Output of a DFT surrogate:

With ML-r2SCAN, we obtain for Zr2Mn3AlNi9Ir (Cmmm) a heat of formation of -0.4 eV/atom. With ML-r2SCAN, we obtain for Au4Rh2PtPdCo4 (#63) a K0 of 183 GPa. Calculations on GaBe3AsSe3 (#25) with ML-r2SCAN+rVV10 yield a modulus of rigidity (G) of 53 GPa. With ML-r2SCAN, we obtain for Mo5Sc (#12) a Drude plasma energy ħΩ_p of 5.2 eV. With ML-r2SCAN, we obtain for Al2Zr5C3 (#166) a mean linear CTE at room temperature of 7 ppm/°C. Calculations on hexagonal Ti(0001) grown on cubic ZnSe(111)A, coincidence cell 3 with ML-r2SCAN+rVV10 (remark: this method failed a lab check) yield a work per unit area to separate the interface into two free surfaces of 2.3 J/m2. With ML-r2SCAN+rVV10, we obtain for Ba3PbS4 (Pm-3m) an estimated energy band gap of 1.7 eV. Calculations on Ni3FeBa2As8 (#70) with ML-r2SCAN yield a mean linear CTE at room temperature of 13 ppm/°C.